Approximate values from a learned model for possibly hypothetical materials.

compound; symmetry; system; functional; valence band maximum below the vacuum level [eV]
CaGe2O5(112) surface; P-1; -; ML-DFT (r2SCAN); 6.98
Ba2Zn(BO3)2(0001) surface; R-3m; -; ML-DFT (r2SCAN); 3.99
AgBO2; C2/m; (111) surface; ML-DFT (r2SCAN); 5.62
LiZnSnTh2N5(011) surface; P2_1; -; ML-DFT (r2SCAN); 4.00